Surrogate-model predictions

Within surrogate r²SCAN+rVV10, cubic Ir (111) covered by orthorhombic BaAg2 (011) is found to have a work of separation of 2.45 J m⁻².
Within surrogate r²SCAN+rVV10, cubic CsH (100) covered by cubic TaN (100) (remark: this method failed a lab check: work of separation) is found to have a work of separation of 1.08 J m⁻².
Within surrogate r²SCAN+rVV10, P42/mnm CrO2(110) on F-43m InSb(110) (remark: this method failed a lab check: work of separation) is found to have a work of separation of 1.35 J m⁻².
Within surrogate r²SCAN+rVV10, Fm-3m YP(100) on Immm RbO(001) (remark: this method failed a lab check: work of separation) is found to have a work of separation of 0.25 J m⁻².